A fitted model's guesses for materials that may not exist (not simulated directly)

| Compound | Symmetry | Method | T_vis of a 10 nm film [%] |
|---|---|---|---|
| Pd3Mn2Co2 | C2/m | ML-DFT-r2SCAN | 20.8 |